In0.9375Ga0.0625As0.9375Sb0.0625/InxAl1−xAs (x = 0.8125) heterojunction on a (001) InAs substrate | ML-HSE06+SOC (remark: this method failed a lab check) | hole barrier from the first layer into the second 0.13 eV
a-As-Se-Sb (42 at.% Se and 14 at.% Sb, balance As) | an ML model of a learned potential | density 4.62 g/cm³
amorphous germanium titanium tantalum lanthanum oxide (Ge0.43Ti0.31Ta0.14La0.12O2.01) | ML-r2SCAN+rVV10 (remark: a learned potential made the glass) | Young's modulus 79 GPa
amorphous SiO2/HfO2 stack with an oxide layer whose cations are 75% bismuth and 25% cerium | ML-r2SCAN (remark: a learned potential made the glass; this method failed a lab check; the HfO2 is largely crystalline) | threshold shift -0.640 V
monoclinic Cd4SnGe3As2P6 [C2/c, monoclinic] | ML-r2SCAN | mean linear thermal expansion at 300 K 6.0 ppm/K
Pm-3m LaMg(100) on Pm-3m RbAu(110) | ML-r2SCAN+rVV10 with HSE06 band edges (remark: this method failed a lab check) | electron barrier -0.24 eV
orthorhombic BaSO4(010) slab [Cmcm, orthorhombic], from the bulk band edges | ML-HSE06 | ionization energy 8.14 eV
4H-SiC/amorphous Zr0.9As0.1O2.05 interface | ML-r2SCAN with hybrid band edges (remark: a learned potential made the glass; this method failed a lab check) | electron barrier 0.43 eV
single-layer phosphorene supported on NbN(100) | ML-r2SCAN+rVV10 with HSE06 band edges (remark: this method failed a lab check) | electron barrier 0.16 eV
rhombohedral GeSb2Te4(0001) on a cubic CdF2(110) substrate | ML-r2SCAN+rVV10 with HSE06 band edges | valence offset (film less substrate) 3.76 eV
AlAs1−xPx (x = 0.125)/GaAs1−xSbx (x = 0.5) heterojunction on a (001) GaAs substrate | ML-HSE06+SOC (remark: this method failed a lab check) | electron barrier from the first layer into the second 0.18 eV
orthorhombic TlPO3(010) slab [Pbcm, orthorhombic] | ML-r2SCAN+rVV10 | surface energy 0.31 J/m2
Ca3ZnGa8O16 [P-4m2], (112) surface | ML-r2SCAN | surface energy 1.32 J/m2
trigonal SrTlZnCuF11 [P3, trigonal] | ML-r2SCAN | mean electron mass 14.0 m_e
triclinic VP2Se6 [P1, triclinic], phosphorus antisite on the selenium site | ML-DD-RSH-CAM (remark: further charges may be stable) | transition level above valence band (0/-1) 0.80 eV
Cu(001)/MoB2(10−14) stack | ML-r2SCAN+rVV10 (remark: this method failed a lab check) | work of separation 3.32 J/m²
amorphous zirconium hafnium strontium oxide (Zr0.52Hf0.32Sr0.16O1.84) | ML-r2SCAN+rVV10 (remark: a learned potential made the glass) | density 6.51 g/cm³
tetragonal BeTiMoO6 [P4_2nm, tetragonal] | ML-r2SCAN+U | mean electron mass 1.82 m_e
rhombohedral ScYSbTe [R3m, rhombohedral] | ML-r2SCAN+rVV10 | plasma frequency 3.54 eV
rhombohedral LiTlIn2Se4 [R-3m, rhombohedral] | ML-r2SCAN+rVV10 | predicted band gap 0.53 eV
a-Si33.8B9.5O6.2N50.4 | ML-r2SCAN (remark: a learned potential made the glass) | static dielectric constant 7.7
N13H12O4 [P21] | ML-r2SCAN+rVV10 | hole mass 17.1 m_e
cubic Ba2ZnTeO6 [Fm-3m, cubic], neutral oxygen vacancy, O-rich | ML-HSE06 | defect formation energy 2.85 eV
orthorhombic CuCa2MgGe2 [Pnma, orthorhombic] | ML-HSE06 | predicted band gap 0.00 eV
LaV on amorphous SiO2 | ML-r2SCAN (remark: a learned potential made the glass; this method failed a lab check) | effective work function 3.05 eV
Ba(110) on LaAlO3(11−20) (rhombohedral perovskite structure) | ML-r2SCAN+rVV10 with HSE06 band edges | electron barrier 0.69 eV
Ca2Pb2HoCu3O8 [P4/mmm] | ML-r2SCAN | mean electron mass 0.88 m_e
monoclinic SrBaMnGeO6 [Pc, monoclinic] | ML-r2SCAN | predicted band gap 1.02 eV
YGaMoO6 [P212121] | ML-r2SCAN | predicted band gap 2.90 eV
cubic Mn2In3 [P4_132, cubic], neutral indium vacancy, In-rich | ML-r2SCAN | defect formation energy 0.58 eV
P-43m Cu3NbSe4(100) on I4/mmm Rb2CaH4(001) | ML-r2SCAN+rVV10 with HSE06 band edges | valence offset (film less substrate) 0.47 eV
orthorhombic ZnGaSeS [I2_12_12_1, orthorhombic] | ML-r2SCAN | mean lattice thermal conductivity with one isotope of each element at 300 K by the Boltzmann equation in r2SCAN 10.9 W/(m K)